| Formula | Space group | Method | B0 [GPa] |
|---|---|---|---|
| BaCaLaZn | R3m | ML-r2SCAN+rVV10 | 19 |